Machine-learning estimates, not calculations

1. GeO2 (P42/mnm), Pt interstitial [0], rutile: ML-estimated r2SCAN migration barrier 0.68 eV
2. 4H-SiC, nearest-neighbour configuration of a single Au atom replacing C and one B atom in place of a host C atom: surrogate HSE06 energy lowering upon pairing, Au_C(+2) + B_C(0) → Au_C–B_C(+2) 1.1 eV
3. zinc-blende CdTe, C atom at an interstitial site in charge state +4: surrogate r2SCAN migration barrier 1.22 eV
4. zinc-blende GaAs, extra Co atom between lattice sites in the first coordination shell of a single Fe atom replacing Ga: ML-predicted HSE06 (remark: shallow levels aren't counted) +1/0 level, VBM-referenced 0.13 eV
5. zinc-blende SiGe (F-43m), complex of a S_Si substitution and substitutional Sn on the Ge sublattice, an ordered alloy: surrogate HSE06 (remark: shallow levels aren't counted) E(+1/0) − E_VBM 0.71 eV
6. 2H-MoS2, complex of Se at a S site and a Zr_Mo substitution: surrogate HSE06 energy lowering upon pairing, Se_S(0) + Zr_Mo(-2) → Se_S–Zr_Mo(-2) -0.06 eV
7. β-Si3N4, substitutional P on the N site as a nearest neighbour of one Li atom in an interstitial position: estimated HSE06 E_B (neutral) 0.8 eV
8. Si (Fd-3m), Ag migration by the interstitial mechanism, diamond-cubic, charge +2: ML-predicted r2SCAN hopping barrier for long-range diffusion 0.49 eV
9. monoclinic ZrO2 (P21/c), nearest-neighbor pair of Hf in place of one Zr atom and Ba at a Zr site: ML-predicted HSE06 binding energy (positive if they attract) (Fermi level at mid-gap) 0.03 eV
10. polar orthorhombic HfO2, nearest-neighbour pair of one W atom in place of a host Hf atom and the Sc_Hf substitutional defect: ML-predicted HSE06 (remark: shallow levels aren't counted) ε(+2/+1) above the valence band maximum 0.42 eV
11. Cu2O (Pn-3m), single O interstitial adjacent to interstitial Co: ML-estimated HSE06 (remark: shallow levels aren't counted) ε(0/-1) − E_V 1.77 eV
12. bixbyite In2O3, Zn in place of one In atom paired with a Be_i interstitial: ML-predicted HSE06 (remark: shallow levels aren't counted) +2/+1 ionization level above the VBM 0.04 eV
13. α-GaN, Be atom at an interstitial site next to interstitial Ni: ML-HSE06 binding energy (positive if they attract) (Fermi level at the conduction band's bottom) 0.67 eV
14. cubic AlAs, nearest-neighbour pair of an extra N atom between lattice sites and an extra Cu atom between lattice sites: estimated HSE06 defect-pair binding energy for Cu_i(+1) + N_i(-1) → Cu_i–N_i(0) 1 eV
15. sinoite (Si2N2O), nearest-neighbor pair of a Zn atom occupying a Si site and Be replacing a Si atom: estimated HSE06 binding energy with the Fermi level at mid-gap -2.01 eV
16. β-Ga2O3, nearest-neighbour configuration of substitutional P on the Ga site and H at an interstitial site: estimated HSE06 energy gain upon P_Ga(0) + H_i(+1) → P_Ga–H_i(+1) 0.85 eV